ML-PBEsol + spin-orbit coupling gives Ta12Ti4CN3 (Pm) an electron-phonon resistivity at 300 K of 64 μΩ cm.
ML-DFT-PBEsol gives Co₂HfSn (Fm3̄m, no. 225) an electron-phonon resistivity at 300 K of 26 μΩ cm.
ML-DFT (r2SCAN) gives calcium monosilicide (Cmcm, no. 63) an electron-phonon resistivity at 300 K of 34 μΩ cm.
ML-DFT-PBEsol gives Na₃GeO (Cmcm, no. 63) an electron-phonon resistivity at 300 K of 28 μΩ cm.
ML-DFT (r2SCAN) gives Co₂Ni₆Rh (C2/m, no. 12) an electron-phonon resistivity at 300 K of 4.1 μΩ cm.
ML-DFT-PBEsol gives SrHf₅N₇ (Cmcm, no. 63) an electron-phonon resistivity at 300 K of 63 μΩ cm.
ML-DFT (r2SCAN) gives Ag₄Ru₄O₁₃ (R3̄m, no. 166) an electron-phonon resistivity at 300 K of 101 μΩ cm.
ML-DFT (r2SCAN) gives V₃B₄ (P4̄m2, no. 115) an electron-phonon resistivity at 300 K of 12 μΩ cm.
ML-DFT (r2SCAN) gives Pd₂GeSi (Pmn2₁, no. 31) an electron-phonon resistivity at 300 K of 17 μΩ cm.
ML-DFT (r2SCAN) predicts that La₅SnSi₂ (P2/m, no. 10) has an electron-phonon resistivity at 300 K of 225 μΩ cm.
ML-DFT (r2SCAN) predicts that FeAl₂B₂ (Amm2, no. 38) has an electron-phonon resistivity at 300 K of 23 μΩ cm.
ML-DFT-PBEsol gives CuSn4Ir4Ru7 (R3m) an electron-phonon resistivity at 300 K of 34 μΩ cm.
ML-DFT (r2SCAN) gives W₂Si (Pbcn, no. 60) an electron-phonon resistivity at 300 K of 46 μΩ cm.
ML-DFT (r2SCAN) predicts that Cu₂Sn (Pnma, no. 62) has an electron-phonon resistivity at 300 K of 11 μΩ cm.
ML-PBEsol + spin-orbit coupling predicts that Co₇Pd (P6̄m2, no. 187) has an electron-phonon resistivity at 300 K of 3.8 μΩ cm.
ML-DFT (r2SCAN) predicts that Li₂MgTl (Fm3̄m, no. 225) has an electron-phonon resistivity at 300 K of 10 μΩ cm.
ML-DFT (r2SCAN) gives Si₄C₃N (Cmce, no. 64) an electron-phonon resistivity at 300 K of 14 μΩ cm.
ML-PBEsol + spin-orbit coupling predicts that WNi₃P₁₂ (R3̄, no. 148) has an electron-phonon resistivity at 300 K of 73 μΩ cm.
ML-DFT (r2SCAN) gives La₆Zn₂Al (I4̄2m, no. 121) an electron-phonon resistivity at 300 K of 270 μΩ cm.
ML-DFT-PBEsol gives SrCd₂Zn₂ (I4/mmm, no. 139) an electron-phonon resistivity at 300 K of 13 μΩ cm.
ML-DFT (r2SCAN) predicts that Sc₂Pt₃In (P3̄m1, no. 164) has an electron-phonon resistivity at 300 K of 37 μΩ cm.
ML-DFT (r2SCAN) gives Ni₅Zn₄Si₂ (P3̄m1, no. 164) an electron-phonon resistivity at 300 K of 11 μΩ cm.
ML-DFT (r2SCAN) gives Er2Zr5Sn4S3 (Fdd2) an electron-phonon resistivity at 300 K of 69 μΩ cm.
ML-DFT (r2SCAN) predicts that La3Fe2Si6B9 (P1) has an electron-phonon resistivity at 300 K of 80 μΩ cm.
ML-PBEsol + spin-orbit coupling gives Hf₄Mg₂Ti₂InN₃ (Cmmm, no. 65) an electron-phonon resistivity at 300 K of 36 μΩ cm.
ML-DFT (r2SCAN) gives LiZnLa₄ (P4̄2₁m, no. 113) an electron-phonon resistivity at 300 K of 148 μΩ cm.
ML-DFT (r2SCAN) predicts that LuHf3C4Ge4 (Fmm2) has an electron-phonon resistivity at 300 K of 20 μΩ cm.
ML-DFT (r2SCAN) predicts that LiLaGe2 (Pnma) has an electron-phonon resistivity at 300 K of 74 μΩ cm.
ML-DFT (r2SCAN) predicts that PrCo8Cu5Pd5 (Imma) has an electron-phonon resistivity at 300 K of 14 μΩ cm.
ML-DFT (r2SCAN) predicts that Er2Ga2Ag (I4/mmm) has an electron-phonon resistivity at 300 K of 35 μΩ cm.
ML-DFT-PBEsol predicts that Mn₄Fe₈GeSi₃ (R3̄m, no. 166) has an electron-phonon resistivity at 300 K of 90 μΩ cm.
ML-DFT-PBEsol gives HoCo₆Ge₆ (P6/mmm, no. 191) an electron-phonon resistivity at 300 K of 29 μΩ cm.